Estimates, from a fitted model

Columns: ML-estimated coefficient of thermal conductivity [W m⁻¹ K⁻¹]; ML-estimated ΔH_f [eV atom⁻¹]; ML-estimated volume per atom [Å³]
SrMgGe2O6: 3.83 -2.59 12.5
CsPb2F5: 0.61 -2.47 19.8
InSr$_{3}$As$_{3}$: 1.21 -1.10 29
ReCl4.25I0.75: 1.48 -0.63 28
Cd$_{4}$Ti$_{2}$Te$_{7}$S: 0.69 -0.62 30
AgPSe2: 0.76 -0.14 22
BaGeF: 4.01 -2.36 24
Nb3CeAs3: 3.86 -0.89 19.6
BaGa$_{2}$GeO$_{0.48}$Se$_{5.52}$: 0.63 -1.08 26
Ta$_{4}$SiS$_{4}$: 2.18 -0.99 18.5
Cd$_{0.7728}$Hg$_{0.0672}$Be$_{0.04}$Mg$_{0.12}$Se: 1.39 -0.75 27
CdCsAlSe3: 0.64 -1.15 31
CuH$_{3}$Na (P2$_{1}$/c, no. 14): 3.04 -0.07 10.4
CuZnCa$_{2}$O$_{4}$: 4.01 -2.27 12.3
K2LiI3 (R-3): 0.92 -1.60 38
Hg$_{3}$Tl$_{10}$I$_{16}$: 0.272 -0.55 38
Ag$_{3}$NaTe$_{2}$: 0.297 -0.36 25
LiY$_{0.9}$Er$_{0.1}$F$_{4}$: 4.74 -4.06 11.9
CsPS$_{3}$: 0.99 -0.87 30
PrAlTeO$_{6}$: 5.4 -2.67 12.5
TmH$_{12}$S$_{3}$P$_{3}$O$_{24}$: 1.36 -1.74 10.5
ZrCaTe$_{3}$: 0.93 -1.32 31
Re$_{4}$Sm$_{3}$PO$_{21}$: 1.71 -2.38 15.1
Sb$_{3}$Au$_{2}$Cl$_{15}$: 0.71 -0.70 29
Mn$_{3}$Er$_{3}$Sb$_{4}$: 2.77 -0.70 23
Ba$_{4}$S$_{3}$Se: 3.48 -2.39 33
La$_{3}$Ga$_{5}$O$_{12}$: 4.62 -2.85 13.3
SnSrBaS$_{4}$: 0.96 -1.65 28
CoHoSb: 2.07 -0.75 20
W$_{2}$Sr$_{3}$O$_{9}$: 1.83 -2.87 13.2
BeSiAs2: 63 -0.29 18.7
Ba4Hf3Se10: 0.70 -1.90 29